| Formula | Theory | Unrelaxed interfacial cleavage energy [J m⁻²] |
|---|---|---|
| monolayer gallium(II) sulfide on a zinc(101̄0) electrode | ML-r2SCAN+rVV10 | 0.3 |
| monolayer bismuth telluride on a gold(111) electrode | ML-r2SCAN+rVV10 | 0.7 |
| monolayer MoTe2 on ZrTe2 | ML-r2SCAN+rVV10 | 0.3 |
| monolayer phosphorene on a graphite electrode | ML-r2SCAN+rVV10 | 0.3 |
| monolayer SnS on Pb(111) | ML-r2SCAN+rVV10 | 0.5 |
| monolayer WSSe (Se side down) on an aluminum(110) electrode | ML-r2SCAN+rVV10 | 0.5 |
| monolayer α-In₂Se₃ (octahedral indium down) on a zirconium silicon sulfide electrode | ML-r2SCAN+rVV10 | 0.3 |
| monolayer tungsten diselenide on a rhenium(101̄0) electrode | ML-r2SCAN+rVV10 | 1.3 |